These calculated values have been blurred a little, so none is exact.

The table lists the approximate PBE0 E(2−/3−) - E_VBM for a defect pair of hafnium-site scandium and the oxygen vacancy (Sc_Hf–V_O) in baddeleyite-type HfO2 (remark: at or just beyond a band edge in HSE06) as about 6.2 eV.
Here the Φ_Bn shift for substitutional Ga on Si site 11 (6 Ti, 1 Ge and 2 Si neighbors) in the amorphous Ti0.50(Si,Ge)0.50 contact layer on Si0.5Ge0.5 (sample 4) is given by approximate r²SCAN (VASP, relaxed) as 0.0 eV.
Question: For a defect pair of lanthanum-site germanium and the oxygen vacancy (Ge_La–V_O) in A-La2O3, what is the pairing energy (> 0 is attractive) for Fermi level at the host's own trapped hole's level in approximate HSE06 hybrid DFT? Answer: 0.2 eV.
With exchange and correlation described by approximate LDA (VASP, on a learned potential's structure), the E_seg per defect for the F-doped W Σ7(123) grain boundary (interstitial site 1) is -2.65 eV.
For reference, the approximate r2SCAN meta-GGA E(3+/+) - E_VBM for a defect pair of oxygen-site carbon and interstitial hydrogen (C_O–H_i) in α-Al2O3 (R-3c, #167) is about 1.34 eV.
The E_seg (bulk → site) that approximate r²SCAN (VASP, relaxed, force limit: 0.01, spin orbit: False) assigns to In for Ge in plane 1 (site 3, with 2 Ge and 2 Si as neighbours) at a contact of amorphous Ti0.50(Si,Ge)0.50 on Si0.5Ge0.5, sample 7 is about -1.02 eV.
The approximate HSE06 hybrid DFT functional places the E(−/2−) - E_VBM for a defect pair of interstitial fluorine and interstitial fluorine (F_i–F_i) in c-In2O3 (remark: F_i–F_i can rearrange into a lower defect) at 0.98 eV.
Approximate r2SCAN meta-GGA | Mg on Hf's site next to Ta on Hf's site in HfZrO4 (Pc, an ordered alloy) (remark: some electrons of Mg_Hf–Ta_Hf(-5) may be the host's own; Mg_Hf–Ta_Hf(-5) may not be converged) | E(2−/5−) - E_VBM | about 4.3 eV
Our approximate r2SCAN meta-GGA estimate of the upper bound on the 3D migration barrier for diffusion of interstitial zinc in rutile TiO2 (+2 charge state) is about 1.03 eV.
Note on B migration by the interstitial mechanism in GaAs (F-43m, zinc-blende, charge +1): 3D migration barrier with approximate r2SCAN meta-GGA is about 1.1 eV.
